In place of calculations or measurements, all entries below give a machine-learned model's estimate of what the named method would yield. Some random noise has been added.

The entry for the carbon-on-Si substitution at the junction of Hf₂Cu (relaxed from COD 1524980) and Si(100) (remark: an idealized interface) records the ML-DFT (r2SCAN) bulk-to-interface segregation energy as about -0.7 eV.
For a single lithium interstitial at the boundary between Ge(111) and a film of V₃Pt (remark: an idealized interface), the dopant segregation energy at the ML-DFT (r2SCAN) level of theory is about -0.69 eV.
For the solute segregation energy (energy with the dopant at its preferred interface site less that with it in the semiconductor) for an extra chromium atom between lattice sites sitting between the EuSi₂ (ThSi2 type) film and the Si(100) surface (remark: an idealized interface), the ML-DFT (r2SCAN) value is -2.7 eV.
Q: What is the ML-DFT (r2SCAN) segregation energy per dopant atom for nitrogen on the Si sublattice at the junction of Na and SiGe(100) (remark: an idealized interface)? A: -1.1 eV.
In this work, the solute segregation energy (energy with the dopant at its preferred interface site less that with it in the semiconductor) for substitutional zinc on the Si site at the boundary between Si(100) and a film of TaC (rock salt) (remark: an idealized interface) at the ML-DFT (r2SCAN) level is -2.1 eV.
Going by ML-DFT (r2SCAN), the segregation energy (best interface site versus semiconductor bulk, negative values favour pile-up) for a single tungsten interstitial at the interface of Si(100) with an overlayer of VH₂ (remark: an idealized interface) should be -2.2 eV.
For iron at an interstitial site at the interface of SiGe(100) with an overlayer of ZrNi₂Ga (remark: an idealized interface), we find the ML-DFT (r2SCAN) segregation energy to be -3.1 eV.
As for a substitutional aluminum atom located at the Si(100)/Pt₃Sn boundary (remark: an idealized interface), the segregation energy with ML-DFT (r2SCAN) comes out at -2.2 eV.
The ML-DFT (r2SCAN) data give the interfacial segregation energy for a single sodium interstitial at the plane of contact between GdSi₂ and Ge(100) (remark: an idealized interface) as -1.6 eV.
Note on the selenium-on-Si substitution located at the Si(100)/RhSb boundary (remark: an idealized interface): interfacial segregation energy (energy at the preferred interface site, taking the semiconductor interior as zero) with ML-DFT (r2SCAN) is -1.95 eV.
